Machine-learning estimates, not calculations

Formula & Space group & Case & Functional & Result \\
\hline
SiO2 & P3221 & C migration by the interstitial mechanism, α-quartz, charge -2 & estimated HSE06 & migration barrier 1.75 eV \\
germanium & - & complex of a lithium interstitial and substitutional selenium & estimated HSE06 & binding energy E$_{b}$ (Fermi level in the middle of the gap, positive if bound) -0.55 eV \\